Machine-learning estimates, not calculations

We ran ML-predicted r²SCAN+rVV10 on hexagonal AuSn(0001) on an α-Pt2Si(100) substrate and found that its work of separation per unit area is 2.17 J/m².
When I-42d CuInSe2(110) on Pm-3m KZnF3(110) is calculated with ML-predicted r²SCAN+rVV10, the work of separation per unit area is 0.76 J/m².
When monoclinic magnesium metavanadate (001) on a rhombohedral NaRhO2(10-14) substrate is calculated with ML-predicted r²SCAN+rVV10, the work of separation per unit area is 1.04 J/m².
We ran ML-predicted r²SCAN+rVV10 on hexagonal Pt2Si3(10-10) on a scheelite-type SrZnF4(001) substrate (remark: this method failed a lab check: work of separation) and found that its work of separation per unit area is 0.62 J/m².
When cubic YZn(110) on an indium monoselenide (0001) (P63/mmc) substrate is calculated with ML-predicted r²SCAN+rVV10 (remark: this method failed a lab check: work of separation), the work of separation per unit area is 1.46 J/m².
We ran ML-predicted r²SCAN+rVV10 on platinum(111) bonded to FeB-structured titanium monosilicide (110) (remark: this method has passed no lab check, and failed one on pairs that react) and found that its interface separation energy is 4.27 J/m².
We ran ML-predicted r²SCAN+rVV10 on cubic ytterbium(100) on a tetragonal copper cadmium tin sulfide (001) substrate (remark: this method failed a lab check: work of separation) and found that its work of separation per unit area is 3.38 J/m².
When hexagonal Ti2AlC(0001) on a tetragonal tantalum arsenide (101) substrate is calculated with ML-predicted r²SCAN+rVV10, the work of separation per unit area is 3.96 J/m².
When cubic TiIr3(100) on a B2 ErMg(111) substrate is calculated with ML-predicted r²SCAN+rVV10, the work of separation per unit area is 4.23 J/m².
We ran ML-predicted r²SCAN+rVV10 on tetragonal tin monoxide (001) on an orthorhombic strontium hydride (100) substrate and found that its work of separation per unit area is 0.42 J/m².
We ran ML-predicted r²SCAN+rVV10 on bcc radium(100) on a rock-salt potassium fluoride (100) substrate (remark: this method failed a lab check: work of separation) and found that its work of separation per unit area is 0.26 J/m².
When tetragonal MnIr(110) on a trigonal magnesium chloride (0001) substrate is calculated with ML-predicted r²SCAN+rVV10 (remark: this method failed a lab check: work of separation), the work of separation per unit area is 0.29 J/m².
We ran ML-predicted r²SCAN+rVV10 on Pmn21 WTe2(001) on I41/a ZrGeO4(112) (remark: this method failed a lab check: work of separation) and found that its work of separation per unit area is 0.46 J/m².
We ran ML-predicted r²SCAN+rVV10 on orthorhombic Ru5Si3(100) on a rhombohedral CaGa2As2(10-14) substrate (remark: this method failed a lab check: work of separation) and found that its work of separation per unit area is 2.52 J/m².
We ran ML-predicted r²SCAN+rVV10 on Al3Sc(111) bonded to MnP-structured nickel monosilicide (111) (remark: this method has passed no lab check, and failed one on pairs that react) and found that its interface separation energy is 2.85 J/m².
We ran ML-predicted r²SCAN+rVV10 on tetragonal Y2BiO2(001) on a rhombohedral RbTmO2(10-11) substrate (remark: this method failed a lab check: work of separation) and found that its work of separation per unit area is 0.54 J/m².